These calculated values have been blurred a little, so none is exact.

Method: approximate DFT-r2SCAN; property: solute segregation energy ΔE_seg referenced to a bulk-like site in Si; structure: substitutional Mg on Ge or Si sites at the Si/Si0.75Ge0.25(001) heterointerface (1.66×10¹⁴ per cm²) (remark: the alloy is an ordered stand-in); value: about -0.23 eV.
With approximate DFT-HSE06, the segregation energy from bulk GaN for interfacial Si occupying Al or Ga lattice sites in the Al0.25Ga0.75N/GaN(0001) heterostructure (2.85×10¹⁴ per cm²) is 0.0 eV.
What does approximate DFT-HSE06 give for the segregation energy from bulk In0.5Al0.5P of interfacial P-site Te in the In0.5Al0.5P/In0.5Ga0.5P(001) heterostructure (1.55×10¹⁴ per cm²)? about -0.1 eV.
The table lists the approximate DFT-r2SCAN segregation energy from bulk GaSb for interfacial Ga-site Mn in the InAs/GaSb(001) heterostructure (1.33×10¹⁴ per cm²) as about -0.07 eV.
If approximate DFT-HSE06 is used for Si0.5Ge0.5 on (001) Si with In substitution for either Ge or Si at the interface (1.69×10¹⁴ per cm²) (remark: the alloy is an ordered stand-in), the resulting solute segregation energy ΔE_seg referenced to a bulk-like site in Si is -0.32 eV.
Using approximate DFT-r2SCAN, we find that the solute segregation energy ΔE_seg referenced to a bulk-like site in Si for Na_i at the Si0.5Ge0.5/Si(111) heterointerface (1.95×10¹⁴ per cm²) (remark: the alloy is an ordered stand-in) is about -0.32 eV.
Method: approximate DFT-r2SCAN; property: segregation energy from bulk Si0.75Ge0.25; structure: Li_i at the Si0.75Ge0.25/Si(110) heterointerface (1.19×10¹⁴ per cm²) (remark: the alloy is an ordered stand-in); value: about -0.02 eV.
As for Si0.5Ge0.5 on (001) Si with Al substitution for either Ge or Si at the interface (1.69×10¹⁴ per cm²) (remark: the alloy is an ordered stand-in), the segregation energy from bulk Si0.5Ge0.5 with approximate DFT-HSE06 comes out at 0.09 eV.
We report the approximate DFT-r2SCAN segregation energy from bulk GaN for interfacial N-site C in the Al0.25Ga0.75N/GaN(0001) heterostructure (2.85×10¹⁴ per cm²) as about -0.04 eV.
In the approximate DFT-r2SCAN description of B in place of Al or Ga at the interface of AlN on GaN(0001) (2.85×10¹⁴ per cm²), the segregation energy from bulk GaN is 0.0 eV.
Applied to an interstitial copper atom at the interface of In0.25Ga0.75N grown on (0001)-oriented GaN (2.85×10¹⁴ per cm²), approximate DFT-HSE06 gives the segregation energy from bulk In0.25Ga0.75N as about 0.01 eV.
If you need the solute segregation energy ΔE_seg referenced to a bulk-like site in Ge for Ge on (001) Si with Sb substitution for either Ge or Si at the interface (1.69×10¹⁴ per cm²), approximate DFT-r2SCAN gives about -0.13 eV.
